Estimates for ideal, clean interfaces

Compound & Functional & Remark & Work of separation W$_{sep}$ [J/m2] \\
\hline
tetragonal Sr$_2$Nb$_5$O$_9$(001)/L21 Co$_2$FeAl(100) & ML-predicted r2SCAN+rVV10 & - & 3.13 \\
tetragonal MgAs$_4$(101)/orthorhombic KCuO$_2$(010) & ML-predicted r2SCAN+rVV10 & - & 0.76 \\
P6/mmm SrPd5(0001) on P63/mmc Ti2AlC(0001) & ML-predicted r2SCAN+rVV10 & - & 5.51 \\
tetragonal TiGa$_3$(001)/orthorhombic Sr$_3$P$_4$(110) & ML-predicted r2SCAN+rVV10 & this method failed a lab check: work of separation & 1.42 \\